ML-GGA-PBEsol gives Mn$_{5}$Mo$_{7}$N$_{14}$ (space group Cmcm) a ΔH$_{f}$ of -0.48 eV per atom.
ML-r²SCAN gives Sr$_{3}$NiZn$_{2}$ (space group Pnma) a ΔH$_{f}$ of -0.13 eV per atom.
ML-vdW-DF-cx predicts that Bi$_{3}$AsTe$_{6}$ (space group R3m) has a ΔH$_{f}$ of -0.15 eV per atom.
ML-r²SCAN gives ordered Zn$_{0.25}$Cd$_{0.75}$O (space group P$\bar{4}$3m) a ΔH$_{f}$ of -1.25 eV per atom.